Predictions of a model fitted to DFT for known or invented materials

With ML-r2SCAN meta-GGA, we obtain for CaLaCu$_{2}$Si$_{2}$ (P-3m1) a single-crystal elastic constant C13 of 46 GPa.